Surrogate-model predictions

At the ML-predicted r²SCAN+rVV10 level, I4/mmm PbF₄(001) on an I4/mmm Sr₂TiO₄(001) substrate shows a work of separation W_sep of 0.88 J m⁻².
According to ML-predicted r²SCAN+rVV10, P6₃/mmc Ta₂AlC(0001) on a P6₃mc ZnO(101̄0) substrate (remark: this method failed a lab check: work of separation) has a work of separation W_sep of 2.71 J m⁻².
At the ML-predicted r²SCAN+rVV10 level, Pm3̄m KTaO₃(110) on an I4/mmm Sr₂TiO₄(001) substrate shows a work of separation W_sep of 0.74 J m⁻².
At the ML-predicted r²SCAN+rVV10 level, Pm3̄m Sc₃InN(110) on a C2 Ni₅Ge₃(100) substrate shows a work of separation W_sep of 3.14 J m⁻².
At the ML-predicted r²SCAN+rVV10 level, P4₂/mnm TaO₂(100) on a Cmc2₁ Ca₃Ti₂O₇(110) substrate (remark: this method failed a lab check: work of separation) shows a work of separation W_sep of 1.16 J m⁻².
At the ML-predicted r²SCAN+rVV10 level, Cmcm ZrSi₂(021) on a Fm3̄m CeO₂(110) substrate (remark: this method failed a lab check: work of separation) shows a work of separation W_sep of 1.35 J m⁻².
According to ML-predicted r²SCAN+rVV10, P6̄2m SrP(101̄0) on a Fm3̄m AgBr(110) substrate has a work of separation W_sep of 1.28 J m⁻².
At the ML-predicted r²SCAN+rVV10 level, P6₃/mmc C(0001) on a Pm3̄m BaZrO₃(100) substrate (remark: this method failed a lab check: work of separation) shows a work of separation W_sep of 0.53 J m⁻².
According to ML-predicted r²SCAN+rVV10, Im3̄m W(110) on a Pm3̄m LaZn(100) substrate has a work of separation W_sep of 3.7 J m⁻².
At the ML-predicted r²SCAN+rVV10 level, P3̄m1 Nd₂O₂Se(0001) on a R3̄m CuInO₂(011̄2) substrate shows a work of separation W_sep of 1.22 J m⁻².
According to ML-predicted r²SCAN+rVV10, Im3̄m W(111) on a P3̄m1 CaMg₂As₂(101̄1) substrate (remark: this method failed a lab check: work of separation) has a work of separation W_sep of 2.08 J m⁻².
According to ML-predicted r²SCAN+rVV10, Im3̄m Mo(111) on an I4/mcm W₂B(101) substrate has a work of separation W_sep of 5.44 J m⁻².